Machine-learning estimates, not calculations

formula	method	remark	result
P4/mcc NbTe4(111) on P63/mmc Os(0001)	surrogate r2SCAN+rVV10	-	work of separation per unit area 2.45 J/m2
P63/m Nb3Se4(11-20) on I4/mmm ZrH2(101)	surrogate r2SCAN+rVV10	-	work of separation per unit area 1.13 J/m2
film of fluorite-type NiSi2(111) on α-Pt2Si(100)	surrogate r2SCAN+rVV10	-	work of separation per unit area 2.72 J/m2
film of rhombohedral Al4C3(0001) on monoclinic Al2O3(100)	surrogate r2SCAN+rVV10	-	work of separation per unit area 0.78 J/m2
film of TaN(10-10) [P-6m2] on orthorhombic BaZnF4(010)	surrogate r2SCAN+rVV10	this method failed a lab check: work of separation	work of separation per unit area 0.55 J/m2
W(110)/N-terminated Ta2N(−12−11)	surrogate r2SCAN+rVV10	this method has passed no lab check, and failed one on pairs that react	interface separation energy 4.56 J/m2
Fm-3m KBr(100) on Pbca HfO2(010)	surrogate r2SCAN+rVV10	-	work of separation per unit area 0.56 J/m2
film of body-centered tetragonal In(001) on orthorhombic SiSe2(010)	surrogate r2SCAN+rVV10	this method failed a lab check: work of separation	work of separation per unit area 0.25 J/m2
P4/mbm Hf3Ge2(110) on Fm-3m CoSi2(111)	surrogate r2SCAN+rVV10	-	work of separation per unit area 3.62 J/m2
film of cubic SiC2N4(111) on trigonal CaMg2Sb2(0001)	surrogate r2SCAN+rVV10	-	work of separation per unit area 1.14 J/m2
P63/mmc Ti(10-10) on Fm-3m GeTe(100)	surrogate r2SCAN+rVV10	this method failed a lab check: work of separation	work of separation per unit area 3.18 J/m2
film of hcp Lu(10-10) on orthorhombic Si2N2O(100)	surrogate r2SCAN+rVV10	this method failed a lab check: work of separation	work of separation per unit area 4.18 J/m2
film of fcc Pb(100) on TiSi2(111) [Fddd]	surrogate r2SCAN+rVV10	-	work of separation per unit area 1.15 J/m2
film of fcc Al(100) on orthorhombic BaPd(111)	surrogate r2SCAN+rVV10	-	work of separation per unit area 1.98 J/m2
Pm-3n V3Si(100) on Fm-3m Ni(111)	surrogate r2SCAN+rVV10	-	work of separation per unit area 4.78 J/m2
film of trigonal TiS2(0001) on tetragonal BaS3(001)	surrogate r2SCAN+rVV10	-	work of separation per unit area 0.2 J/m2
Fm-3m VN(100) on Fm-3m ScAs(100)	surrogate r2SCAN+rVV10	-	work of separation per unit area 1.11 J/m2
film of hexagonal CdS(0001)B on hexagonal SrCuAs(0001)	surrogate r2SCAN+rVV10	-	work of separation per unit area 1.72 J/m2
film of cubic YMg(100) on monoclinic LaTaO4(100)	surrogate r2SCAN+rVV10	this method failed a lab check: work of separation	work of separation per unit area 1.82 J/m2
film of P-AuBr(001) on tetragonal Sr4As2O(001)	surrogate r2SCAN+rVV10	-	work of separation per unit area 0.39 J/m2
film of tetragonal CsAuCl3(112) on cubic Cs2TeCl6(110)	surrogate r2SCAN+rVV10	-	work of separation per unit area 0.18 J/m2
P-6m2 NbN(10-10) on Pm-3m TbHg(100)	surrogate r2SCAN+rVV10	-	work of separation per unit area 3.08 J/m2
film of bcc W(100) on cubic Hg3S2Cl2(100)	surrogate r2SCAN+rVV10	this method failed a lab check: work of separation	work of separation per unit area 3.43 J/m2
film of cubic TiC(100) on hexagonal PtSb(10-11)	surrogate r2SCAN+rVV10	-	work of separation per unit area 2.09 J/m2